| Crystal | Space group | System | Method | Remark | Result |
|---|---|---|---|---|---|
| amorphous B2Hf2O7 on InAlAs2 | - | - | ML-r2SCAN with hybrid band edges | a learned potential made the glass; this method failed a lab check | electron barrier 2.35 eV |
| a-Ge14Sb4Te74Se8 | - | - | an ML model of a learned potential | - | density 5.42 g/cm³ |
| Ag1 Pd2 Se3 | P-3m1 | - | ML-r2SCAN+rVV10 | - | mean lattice thermal conductivity with one isotope of each element at 300 K by the Boltzmann equation in r2SCAN 1.40 W/(m K) |
| HoScSe2O7 | P-3m1 | - | ML-r2SCAN meta-GGA | - | bulk modulus 72 GPa |
| C6H14BrSrN10O7 | P-1 | - | ML-r2SCAN+rVV10 | - | hole mass 19.1 m_e |
| a-(La2O3)0.369(SiO2)0.582(Ta2O5)0.05 | - | - | an ML model of a learned potential | - | density 5.06 g/cm³ |
| Cu2 In2 S3 Te1 | C2 | H interstitial defect (H_{i}) | an ML model of the study of a defect (r2SCAN, against HSE06's band edges) | further charges may be stable | defect's formation energy in mid-gap, under the growth that favours it 1.36 eV |
| La12Al10Si5C | P63/mmc | (21-30) surface | ML-RPBE | - | adsorption energy of N by RPBE -1.70 eV |
| Ga1 Pd2 Y6 | Immm | neutral missing Pd atom (VPd), Pd-rich limit | ML-r2SCAN meta-GGA | - | formation energy 2.31 eV |
| Se3 Sr4 Te1 | R3m | O replacing Se (OSe) | ML-r2SCAN+rVV10 with HSE06 band edges | further charges may be stable | transition level above valence band (0/-1) 3.01 eV |
| H15 N1 O7 P2 Ti5 | P-1 | - | ML-r2SCAN+rVV10 | - | hole mass 14.3 m_e |
| Gd2O2S | P312 | - | ML-r2SCAN meta-GGA | - | hole mass 1.42 m_e |
| SrW(SeO4)2 | C2/m | - | ML-r2SCAN+U | - | electron effective mass 2.67 m_e |
| Ge4 K4 Li2 O13 Ti1 | P4nc | - | ML-r2SCAN meta-GGA | - | shear modulus 30.1 GPa |
| C2 Hf2 Sc1 (111) | Pmmm | - | ML-r2SCAN meta-GGA | - | work function 3.49 eV |
| Hf2 Re1 Rh1 | Fm-3m | - | ML-r2SCAN meta-GGA | - | shear modulus 105 GPa |
| Fe2 Sc1 Sn2 (001) | I4/mmm | - | an ML model of the study of adsorption in HSE06+D4 (starting from r2SCAN's structures) | - | adsorption energy of OH by HSE06+D4 -0.74 eV |
| N1 Sc3 Sn1 | Cmmm | one tin and one scandium atom with their lattice sites swapped, charge: 0 | ML-r2SCAN meta-GGA | - | energy to exchange two nearby atoms 5.18 eV |
| Sr3CaPa2P6 | C2/m | - | ML-r2SCAN meta-GGA | - | predicted band gap 1.09 eV |
| Na2 Rh1 Zn1 (0001) | R3m | - | ML-RPBE | - | adsorption energy of O by RPBE -0.20 eV |
| InN0.375Sb0.625/InAlAs (56.25% In) heterojunction on InAs0.375P0.625(001) | - | - | ML-HSE06 + spin-orbit coupling | this method failed a lab check | electron barrier from the first layer into the second 0.20 eV |
| cubic beryllium selenide (100)/rhombohedral magnesium carbonate (10-14) heterojunction | - | - | ML-r2SCAN+rVV10 with HSE06 band edges | - | valence offset (film less substrate) 3.97 eV |
| hexagonal magnesium(0001)/rhombohedral strontium nitride iodide (0001) | - | - | ML-r2SCAN+rVV10 | this method failed a lab check | work of separation 0.20 J/m² |
| GaAs0.125Sb0.875/In0.25Al0.75As0.5625Sb0.4375 on InP(001) | - | - | ML-HSE06 + spin-orbit coupling | this method failed a lab check | hole barrier from the first layer into the second 0.67 eV |